# A fitted model's guesses for known or invented materials (not first-principles results)

Within ML-r²SCAN on a learned potential's paths, interstitial platinum diffusion in BePt₂Co (P4/mmm) (path: the easiest) is found to have a diffusion energy barrier of 0.46 eV.